Learned estimates of DFT results (not first-principles results)

formula; symmetry; theory; result
Mg6Ti3RuO16; R-3m; ML-r²SCAN; high-frequency dielectric constant ε∞ (r2SCAN) 6.5
CaBe2Te3; P42/mmc; ML-r²SCAN; high-frequency dielectric constant ε∞ (r2SCAN) 6.9
Mg4ZnCdAs2P2; P-1; ML-HSE; ion-clamped dielectric constant 9
In8Lu8S21O3; P-1; ML-r2SCAN and r2SCAN+rVV10; ion-clamped dielectric constant 6.3
zinc indium telluride; P-42m; ML-HSE; ion-clamped dielectric constant 8
Tl4BeBa2Si4O13; P-1; ML-r²SCAN; ion-clamped dielectric constant 3.6
Ho2VS8P; I-4m2; ML-r²SCAN; high-frequency dielectric constant ε∞ (r2SCAN) 6.3
V3O5Zr; Pmn21; ML-HSE; ion-clamped dielectric constant 5.8
K2B12F12; P-1; ML-r²SCAN; ion-clamped dielectric constant 2.3
InBaKTe2; R3m; ML-r²SCAN; high-frequency dielectric constant ε∞ (r2SCAN) 6.1
NaLu2AgS4; Iba2; ML-HSE06, on the structure from r2SCAN; electronic contribution to the relative permittivity at the HSE06 level 5.5
CdCaRb2P2; Ibam; ML-r2SCAN and r2SCAN+rVV10; ion-clamped dielectric constant 6.1
CuMg2(SO3)2(OH)·H2O; P-1; ML-r2SCAN and r2SCAN+rVV10; ion-clamped dielectric constant 2.8
brownmillerite tetracalcium aluminoferrite; -; ML-HSE; ion-clamped dielectric constant 3.7
InClF2; P3221; ML-r²SCAN; high-frequency dielectric constant ε∞ (r2SCAN) 2.8
Ru2Y2Ba5O13; Cmce; ML-r²SCAN; high-frequency dielectric constant ε∞ (r2SCAN) 5.2
SnMg26O27; F-43m; ML-r²SCAN; high-frequency dielectric constant ε∞ (r2SCAN) 3.2
Ni2GaO5B; Pbam; ML-r2SCAN+U and HSE06; ion-clamped dielectric constant 3.8
BeSnP2; I-42d; ML-r2SCAN and r2SCAN+rVV10; ion-clamped dielectric constant 10
VO2F; P4/n; ML-r2SCAN+rVV10 and HSE06; ion-clamped dielectric constant 4.1
Cs2YScSe4; I41/acd; ML-r²SCAN; high-frequency dielectric constant ε∞ (r2SCAN) 4.9
Ca4SiGe3O12; Pbca; ML-HSE; ion-clamped dielectric constant 2.9
InCr2Al4GeO12; C2/c; ML-HSE; ion-clamped dielectric constant 3.7
TaCs3Se4; P63/m; ML-HSEsol; ion-clamped dielectric constant 3.6
Ca3SeO6; R-3; ML-r²SCAN; ion-clamped dielectric constant 3.3
WNi2CdO6; R3; ML-HSE06, on the structure from r2SCAN+U; electronic contribution to the relative permittivity at the HSE06 level 4.9
K2GeO3; C2/m; ML-HSE; ion-clamped dielectric constant 2.5
RhYBa3O6; R-3c; ML-r²SCAN; ion-clamped dielectric constant 4.7
AlLiFr2P2; Ibam; ML-r²SCAN; high-frequency dielectric constant ε∞ (r2SCAN) 6.2
cesium uranyl bromide; P21/c; ML-HSE; ion-clamped dielectric constant 2.9
Hg8ZrTi7O24; R3; ML-r2SCANh; ion-clamped dielectric constant 6.2
Ba3Si4; P42/mnm; ML-r2SCANh; ion-clamped dielectric constant 13